Rough figures, taken from calculations and perturbed at random.

Applied to H_i at the In0.25Ga0.75N/GaN(0001) heterointerface (2.85×10¹⁴/cm²), approximate r2SCAN gives the partition energy E_part (in In0.25Ga0.75N − in GaN) as about -0.61 eV.
The approximate HSE06 result for the partition energy E_part (in AlAs − in GaAs) of H as an interstitial at the interface of AlAs on GaAs(001) (1.56×10¹⁴ per cm²) (remark: a nearly equal site gives another shift) is about -0.05 eV.
Q: What is the approximate r2SCAN partition energy E_part (in Al0.5Ga0.5As − in GaAs) for Te in place of As at the interface of Al0.5Ga0.5As on GaAs(001) (1.56×10¹⁴ per cm²)? A: 0.1 eV.
The approximate HSE06 prediction for the partition energy E_part (in AlAs − in GaAs) of nitrogen occupying the arsenic site at the boundary between the AlAs layer and the underlying GaAs(001) (1.56×10¹⁴/cm²) is about -1.24 eV.
The approximate r2SCAN partitioning energy (bulk Ge minus bulk Si) for the Ge/Si(110) heterojunction with H incorporated interstitially at the interface (1.59×10¹⁴/cm²) is about 0.12 eV.
